Machine-learning estimates, not calculations

Crystal  Functional  Remark  Work of separation W_sep [J m⁻²]
BaPd(010)/YRh2(110)  ML-r2SCAN+rVV10  -  1.92
tetraindium tritelluride (010)/potassium chloride (100)  ML-r2SCAN+rVV10  -  0.16
Fm-3m Rh(111) on Pnma MoGe2(001)  ML-r2SCAN+rVV10  -  4.31
iridium(111) on magnesium aluminate (001)  ML-r2SCAN+rVV10  this method failed a lab check: a work of adhesion's change between two substrates  0.9
vanadium nitride (100)/NbPd3(112)  ML-r2SCAN+rVV10  -  2.37
Pnma PdSi(101) on Fm-3m Co2MnAl(111)  ML-r2SCAN+rVV10  -  3.82
I4/mmm Sr3Ti2O7(001) on F-43m GaP(100)  ML-r2SCAN+rVV10  -  1.24
diplatinum silicide (112)/copper indium oxide (11-20)  ML-r2SCAN+rVV10  this method failed a lab check: work of separation  1.82
tantalum phosphide (001)/MgAl2Se4(0001)  ML-r2SCAN+rVV10  this method failed a lab check: work of separation  1.63
tantalum triselenide (001)/InGaSb2(112) [zincblende (110)]  ML-r2SCAN+rVV10  this method failed a lab check: work of separation  0.4
Mo3Ga(111)/magnesium silicide (111)  ML-r2SCAN+rVV10  this method failed a lab check: work of separation  2.47
zirconium digermanide (010)/cubic cadmium sulfide (100)  ML-r2SCAN+rVV10  this method failed a lab check: work of separation  1.85
tantalum trisulfide (10-2)/copper(II) sulfide (0001)  ML-r2SCAN+rVV10  -  0.5
chromium dioxide (110)/calcium hydride bromide (001)  ML-r2SCAN+rVV10  this method failed a lab check: work of separation  0.4
TiRe(100)/potassium lanthanum sulfide (10-11)  ML-r2SCAN+rVV10  this method failed a lab check: work of separation  1.55
iron(110) on ruthenium dioxide (100)  ML-r2SCAN+rVV10  this method has passed no lab check, and failed one on pairs that react  3.78
hafnium monosilicide (001)/BaTiSi3O9(0001)  ML-r2SCAN+rVV10  this method failed a lab check: work of separation  1.66
zinc thioaluminate (110)/aluminum arsenide (110)  ML-r2SCAN+rVV10  -  0.72
potassium peroxide (111)/sodium antimonide (0001)  ML-r2SCAN+rVV10  -  0.47
KYS2(10-14)/chromium nitride (100)  ML-r2SCAN+rVV10  -  0.79
YGe(010)/magnesium telluride (10-10)  ML-r2SCAN+rVV10  this method failed a lab check: work of separation  0.91
PrHg(110)/molybdenum diphosphide (021)  ML-r2SCAN+rVV10  -  2.26
P-62m Pd2Ge(10-10) on Pna21 BeSiN2(010)  ML-r2SCAN+rVV10  this method failed a lab check: work of separation  1.83
tungsten trioxide (001)/zinc germanium nitride (010)  ML-r2SCAN+rVV10  -  0.9